Neural-network predictions for real and hypothetical materials (not first-principles results).

Formula	Symmetry	System	Theory	Remark	Acceptor ionization energy (0/-) [eV]
Sr6Sb2AsP	P2_1/c, no. 14	Ni substituting for Sr	ML-HSE06	further charges may be stable	0.87
BaZnAsF	P4/nmm, no. 129	O substituting for F	ML-HSE06	further charges may be stable	0.02